Estimates for ideal, clean interfaces

With estimated r2SCAN+rVV10, we obtain for cubic LaZn(110) with a trigonal Ni2In3(0001) overlayer a work of separation of 2.21 J/m². With estimated r2SCAN+rVV10, we obtain for β-W(100) with a bcc Nb(100) overlayer a work of separation of 5.5 J/m². Calculations on hexagonal LaSeF(0001) with a hexagonal Sr(10-10) overlayer with estimated r2SCAN+rVV10 (remark: this method failed a lab check: work of separation) yield a work of separation of 1.42 J/m². Calculations on orthorhombic FeP2(101) with a cubic CoAl(100) overlayer with estimated r2SCAN+rVV10 (remark: this method failed a lab check: work of separation) yield a work of separation of 5.12 J/m². Calculations on Li(110) on ZrC(001) (rock salt structure) with estimated r2SCAN+rVV10 (remark: this method has passed no lab check, and failed one on pairs that react) yield a work of separation of 1.6 J/m². With estimated r2SCAN+rVV10, we obtain for β-Ba2TiO4(001) with an orthorhombic FeAl6(001) overlayer (remark: this method failed a lab check: work of separation) a work of separation of 1.47 J/m². Calculations on R-3m Y2C(10-14) on Pm-3n Nb3Sn(100) with estimated r2SCAN+rVV10 yield a work of separation of 2.66 J/m². Calculations on spinel ZnAl2S4(111) with an orthorhombic CaSO4(100) overlayer with estimated r2SCAN+rVV10 yield a work of separation of 0.71 J/m². With estimated r2SCAN+rVV10, we obtain for P42/mnm Ti2N(210) on Fdd2 Sr3As4(010) (remark: this method failed a lab check: work of separation) a work of separation of 2.29 J/m². Calculations on Fm-3m Au(100) on C2/c LiTa3O8(110) with estimated r2SCAN+rVV10 (remark: this method failed a lab check: work of separation) yield a work of separation of 0.42 J/m². Calculations on hexagonal WC(10-11) with a tetragonal ZrH2(101) overlayer with estimated r2SCAN+rVV10 yield a work of separation of 3.31 J/m². With estimated r2SCAN+rVV10, we obtain for cubic LaSn3(100) with a hexagonal TiB2(10-12) overlayer a work of separation of 2.47 J/m². Calculations on La(001) on top of Y2SiO5(001) with estimated r2SCAN+rVV10 (remark: this method failed a lab check: a work of adhesion's change between two substrates) yield a work of separation of 1.38 J/m². With estimated r2SCAN+rVV10, we obtain for cubic C(100) with a rhombohedral B(01-12) overlayer a work of separation of 5.38 J/m². With estimated r2SCAN+rVV10, we obtain for Fd-3m LuIr2(110) on P4/mmm MnIr(112) a work of separation of 5.03 J/m². Calculations on orthorhombic Cu2GeTe3(121) with a cubic Ir(111) overlayer with estimated r2SCAN+rVV10 yield a work of separation of 2.6 J/m².